Task: estimate the ML-r²SCAN shifted to the HSE06 gap + SOC result for YIn2GaS6 (P21/m).
Answer: refractive index in the long-wavelength limit 2.5

Q: What does ML-r²SCAN shifted to the HSE06 gap give for orthorhombic Ac10Te2W3O30 (Immm)?
A: The refractive index in the long-wavelength limit is 2.0.

Q: What does ML-r²SCAN+rVV10 shifted to the HSE06 gap give for trigonal CsSrSbBr6 (P312)?
A: The refractive index in the long-wavelength limit is 1.9.

Task: estimate the ML-r²SCAN+U shifted to the HSE06 gap result for monoclinic ZnMgTiO(PO4)2 (Cm).
Answer: refractive index in the long-wavelength limit 1.8

Q: What does ML-r²SCAN shifted to the HSE06 gap give for rhombohedral YGa(BO3)2 (R-3)?
A: The refractive index in the long-wavelength limit is 1.8.

Task: estimate the ML-r²SCAN+U+rVV10 shifted to the HSE06 gap result for KCsCoCl4 (P21/m).
Answer: refractive index in the long-wavelength limit 1.6

Task: estimate the ML-r²SCAN+rVV10 shifted to the HSE06 gap result for monoclinic Rb2InP2S7 (C2/m).
Answer: refractive index in the long-wavelength limit 2.1

Q: What does ML-r²SCAN shifted to the HSE06 gap give for monoclinic RbBa2As5O15 (Pc)?
A: The refractive index in the long-wavelength limit is 1.7.

Q: What does ML-r²SCAN+rVV10 shifted to the HSE06 gap give for triclinic Al2Te3 (dialuminum tritelluride) (P-1)?
A: The refractive index in the long-wavelength limit is 2.6.

Task: estimate the ML-r²SCAN+U shifted to the HSE06 gap result for triclinic nickel cobalt fluoride NiCo3F8 (P1).
Answer: refractive index in the long-wavelength limit 1.53

Task: estimate the ML-r²SCAN shifted to the HSE06 gap result for cubic rubidium silver yttrium fluoride Rb2AgYF6 (Fm-3m).
Answer: refractive index in the long-wavelength limit 1.48

Task: estimate the ML-r²SCAN shifted to the HSE06 gap result for cubic Cs3ScF6 (tricesium hexafluoroscandate) (Fm-3m).
Answer: refractive index in the long-wavelength limit 1.48

Q: What does ML-r²SCAN+rVV10 shifted to the HSE06 gap give for orthorhombic FrRhPo (Immm)?
A: The refractive index in the long-wavelength limit is 3.3.

Task: estimate the ML-r²SCAN shifted to the HSE06 gap result for monoclinic lanthanum tungsten aluminum oxide LaWAlO6 (P2_1).
Answer: refractive index in the long-wavelength limit 2.1

Q: What does ML-r²SCAN+U shifted to the HSE06 gap give for In3GaP3RuO16 (P1)?
A: The refractive index in the long-wavelength limit is 1.9.

Task: estimate the ML-r²SCAN shifted to the HSE06 gap result for triclinic CsSc3TlZnF15 (P-1).
Answer: refractive index in the long-wavelength limit 1.51